ML-r2SCAN gives a (110)-oriented monoclinic TiSnMn surface [P2/m, No. 10] an adsorption energy of OH by r2SCAN of -1.69 eV.
ML-r2SCAN gives a (10-10)-oriented Zr2TlN MAX phase surface an adsorption energy of H by r2SCAN of -0.66 eV.
ML-r2SCAN predicts that a (1-10)-oriented triclinic Sc4Mn7V7C13 surface [P1, No. 1] has an adsorption energy of S by r2SCAN of -2.69 eV.
ML-r2SCAN gives a (100)-oriented monoclinic RhAlGe surface [P21/m, No. 11] an adsorption energy of H by r2SCAN of -0.09 eV.
an ML model of the study of adsorption in HSE06 (starting from r2SCAN+rVV10's structures) predicts that the (10-14) surface of AgBiS2 [P3121] has an adsorption energy of O by HSE06 of 2.05 eV.
ML-RPBE predicts that a (0001)-oriented rhombohedral Ba2GeO3 surface [R-3m, No. 166] has an adsorption energy of H by RPBE of 0.27 eV.
ML-r2SCAN gives a (110)-oriented cubic Na2Pt3As surface [P4332, No. 212] an adsorption energy of OH by r2SCAN of -0.84 eV.
an ML model of the study of adsorption in HSE06+D4 (starting from r2SCAN's structures) gives the (114) surface of Cu2MgO4 [I41/amd] an adsorption energy of OH by HSE06+D4 of 1.01 eV.
ML-r2SCAN predicts that the (310) surface of Cs4CaH4S [I4/m] has an adsorption energy of F by r2SCAN of -0.95 eV.
ML-r2SCAN predicts that the (001) surface of Fe5Ge2B [I4/mcm] has an adsorption energy of N by r2SCAN of -0.22 eV.
ML-RPBE predicts that a (001)-oriented monoclinic Ta20C19 surface [C2/m, No. 12] has an adsorption energy of H by RPBE of 0.04 eV.
an ML model of the study of adsorption in HSE06 (starting from r2SCAN's structures) predicts that a (010)-oriented orthorhombic In5As3Te3 surface [Pmm2, No. 25] has an adsorption energy of O by HSE06 of 1.43 eV.
ML-RPBE gives a (01-18)-oriented rhombohedral Zr4S3 surface [R-3m, No. 166] an adsorption energy of N by RPBE of -2.56 eV.
an ML model of the study of adsorption in HSE06 (starting from r2SCAN's structures) predicts that a (102)-oriented orthorhombic V2Cu3GeRu3Rh surface [Pmma, No. 51] has an adsorption energy of H by HSE06 of -0.96 eV.
ML-r2SCAN gives a (021)-oriented triclinic Rb2La7SnSbP6 surface [P1, No. 1] an adsorption energy of O by r2SCAN of -1.79 eV.
an ML model of the study of adsorption in HSE06 (starting from r2SCAN's structures) gives the (02-21) surface of Mg2InVO6 [R3] an adsorption energy of OH by HSE06 of 0.89 eV.
an ML model of the study of adsorption in HSE06 (starting from r2SCAN's structures) predicts that the (210) surface of TiSi [Pnma] has an adsorption energy of H by HSE06 of -0.21 eV.
ML-RPBE gives a (211)-oriented cubic La3Ni4Ga4 surface [I-43m, No. 217] an adsorption energy of H by RPBE of -0.78 eV.
ML-RPBE predicts that the (01-12) surface of Zr2Al [R3m] has an adsorption energy of H by RPBE of -0.98 eV.
ML-RPBE predicts that a (111)-oriented tetragonal Ti2IrZn surface [P4/mmm, No. 123] has an adsorption energy of H by RPBE of -0.69 eV.
ML-r2SCAN predicts that a (22-1)-oriented monoclinic Co31Pt9Zn6P2 surface [Cm, No. 8] has an adsorption energy of COOH by r2SCAN of -1.39 eV.
ML-RPBE gives the (13-3) surface of Hf3Zr2Co2 [C2/m] an adsorption energy of H by RPBE of -0.96 eV.
an ML model of the study of adsorption in HSE06 (starting from r2SCAN+rVV10's structures) predicts that the (011) surface of Nd3Pd4Sn4 [Immm] has an adsorption energy of O by HSE06 of -0.72 eV.
ML-RPBE gives a (001)-oriented tetragonal K2InO4 surface [I41/acd, No. 142] an adsorption energy of CH3 by RPBE of 0.38 eV.